YNiSb(110) grown on AlP(110) by ML-r²SCAN+rVV10 (remark: this method failed a lab check) => interfacial work of separation 1.47 J/m²
K3TiAs [P4/nmm] by ML-r²SCAN => bulk resistivity at room temperature 22.3 μΩ·cm